Surrogate-model predictions

{"formula": "4H-SiC", "case": "C monovacancy in the first coordination shell of an extra F atom between lattice sites", "xc": "ML-HSE06", "binding energy for v_C(+1) + F_i(-1) → v_C–F_i(0) [eV]": 2.56}
{"formula": "polar orthorhombic HfO2", "sg": "Pca21", "case": "interstitial Ni beside interstitial Cr", "xc": "surrogate HSE06", "remark": "shallow levels aren't counted", "position of the 0/-1 level above the VBM [eV]": 4.95}